Values estimated by a neural network (not simulated directly):

When a (11-20) slab of rhombohedral NaRhSeS in R3m, rhombohedral is calculated with an ML model of the study of adsorption in HSE06+D4 (starting from r2SCAN's structures), the energy of adsorption of oxygen from D4-corrected HSE06 is 0.90 eV.

We ran ML-RPBE on a (001) slab of tetragonal SrYSc<sub>2</sub>Se<sub>4</sub> in P4/mmm, tetragonal and found that its DFT-RPBE OH adsorption energy is -1.62 eV.

When a (0001) slab of rhombohedral MgTi<sub>4</sub>S<sub>8</sub> in R-3m, rhombohedral is calculated with ML-RPBE, the chlorine adsorption energy calculated with the RPBE functional is -0.91 eV.

We ran an ML model of the study of adsorption in HSE06+D4 (starting from r2SCAN's structures) on the (001) surface of HfZr9Ga2 in P4/mmm and found that its energy of adsorption of fluorine from D4-corrected HSE06 is -2.81 eV.

When a (101) slab of orthorhombic Zr<sub>2</sub>GeTa<sub>3</sub> in C222<sub>1</sub>, orthorhombic is calculated with ML-BEEF-vdW, on RPBE's structures, the BEEF-vdW oxygen adsorption energy E<sub>ads</sub> is -3.10 eV.

We ran an ML model of the study of adsorption in HSE06+D4 (starting from r2SCAN's structures) on the (001) surface of Y3CSe2 in Immm and found that its energy of adsorption of nitrogen from D4-corrected HSE06 is -1.60 eV.

When the (001) surface of Ir7PtGd8Br in Pmmn is calculated with an ML model of the study of adsorption in HSE06+D4 (starting from r2SCAN's structures), the energy of adsorption of sulfur from D4-corrected HSE06 is -1.84 eV.

We ran ML-RPBE on the (0001) surface of Y in P63/mmc and found that its nitrogen adsorption energy calculated with the RPBE functional is -2.70 eV.

We ran ML-r2SCAN meta-GGA on the (013) surface of Pd2Pt in Pnma and found that its *N<sub>2</sub> adsorption energy ΔE from r2SCAN is 0.02 eV.

When a (111) slab of orthorhombic TiTaFeCoAs<sub>2</sub> in Pmm2, orthorhombic is calculated with ML-r2SCAN meta-GGA, the E<sub>ad</sub> of H using r²SCAN is -1.23 eV.

When a (100) slab of orthorhombic La<sub>6</sub>Fe<sub>2</sub>Tl in Immm, orthorhombic is calculated with ML-r2SCAN meta-GGA, the *CO adsorption energy ΔE from r2SCAN is -2.82 eV.

We ran an ML model of the study of adsorption in HSE06+D4 (starting from r2SCAN's structures) on the (010) surface of Fr3KF4 in Cmmm and found that its energy of adsorption of CO from the D4-corrected HSE06 hybrid functional is -0.43 eV.

When the (0001) surface of Y12RuRh6 in R-3 is calculated with ML-RPBE, the carbon adsorption energy calculated with the RPBE functional is 2.09 eV.

When a (100) slab of triclinic K<sub>5</sub>Co<sub>8</sub>S<sub>10</sub> in P1, triclinic is calculated with an ML model of the study of adsorption in HSE06+D4 (starting from r2SCAN+rVV10's structures), the energy of adsorption of CO from the D4-corrected HSE06 hybrid functional is -0.93 eV.

We ran ML-r2SCAN meta-GGA on a (001) slab of orthorhombic Co<sub>3</sub>VGa<sub>4</sub> in Pmmm, orthorhombic and found that its E<sub>ad</sub> of N using r²SCAN is -0.49 eV.

When a (01-15) slab of rhombohedral CdTi<sub>4</sub>S<sub>8</sub> in R-3m, rhombohedral is calculated with ML-RPBE, the DFT-RPBE CO adsorption energy is -0.54 eV.

When the (102) surface of BaCuP2 in P4/nmm is calculated with an ML model of the study of adsorption in HSE06+D4 (starting from r2SCAN's structures), the energy of adsorption of OH from the D4-corrected HSE06 hybrid functional is -1.14 eV.

We ran an ML model of the study of adsorption in HSE06 (starting from r2SCAN's structures) on a (010) slab of orthorhombic VMo in Cmmm, orthorhombic and found that its HSE06 adsorption energy of CO is -2.50 eV.

When a (10-10) slab of hexagonal La<sub>3</sub>Cr<sub>2</sub>In<sub>3</sub> in P-62m, hexagonal is calculated with an ML model of the study of adsorption in HSE06 (starting from r2SCAN's structures), the energy of oxygen adsorption with the Heyd–Scuseria–Ernzerhof (HSE06) functional is -2.51 eV.

When a (101) slab of orthorhombic Ba<sub>2</sub>GeTe<sub>3</sub> in Imm2, orthorhombic is calculated with ML-r2SCAN meta-GGA, the *H<sub>2</sub>O adsorption energy ΔE from r2SCAN is -0.77 eV.

When a (110) slab of orthorhombic ScHf<sub>2</sub>N<sub>3</sub> in Immm, orthorhombic is calculated with ML-RPBE, the hydrogen adsorption energy calculated with the RPBE functional is -0.33 eV.

We ran ML-r2SCAN meta-GGA on a (0001) slab of trigonal Sc<sub>3</sub>Mg<sub>2</sub>Mo<sub>6</sub>Al<sub>4</sub>C<sub>6</sub> in P-3c1, trigonal and found that its E<sub>ad</sub> of H using r²SCAN is -0.39 eV.

We ran ML-r2SCAN meta-GGA on a (011) slab of orthorhombic InGa<sub>2</sub> in Imma, orthorhombic and found that its E<sub>ad</sub> of H using r²SCAN is 0.32 eV.

We ran an ML model of the study of adsorption in HSE06 (starting from r2SCAN's structures) on a (011) slab of orthorhombic Ca<sub>2</sub>ZnIn in Pmc2<sub>1</sub>, orthorhombic and found that its energy of sulfur adsorption with the Heyd–Scuseria–Ernzerhof (HSE06) functional is -2.71 eV.